Learned estimates of DFT results for materials that may not exist

Q: What does ML-hybrid DFT (HSE06) give for Zn2AlTiSi2O9F (P1)?
A: The electronic dielectric constant is 3.1.

Task: estimate the ML-DFT (r2SCAN) result for amorphous SrO–SiO₂–Y₂O₃ (59.8 mol% SrO, 31.5 mol% SiO₂, 8.7 mol% Y₂O₃) (remark: a learned potential made the glass).
Answer: predicted gap with tail states 3.9 eV

Q: What does ML-r2SCAN+U and HSE06 give for In₃CrF₆ (R3̄)?
A: The static dielectric constant κ is 28.

Task: estimate the ML-hybrid DFT (HSE06) result for interstitial P in BaAgP (P-62m) (remark: further charges may be stable).
Answer: (0/-) defect level above the top of the valence band 0.1 eV